At the ML-r²SCAN level, Co2Zr2WC5 [P6_3/mmc, #194] shows a shear modulus of 158 GPa.